Output of a DFT surrogate for materials that may not exist

According to an ML model of a dielectric-dependent hybrid + SOC, a β-(In₀.₁₂₅Ga₀.₈₇₅)₂O₃/β-AlIn₀.₂₅Ga₀.₇₅O₃ heterostructure, coherently strained to (001)-oriented β-Al₀.₇₅In₀.₂₅GaO₃ (remark: this method failed a lab check) has an electron barrier from the first layer into the second of 0.7 eV.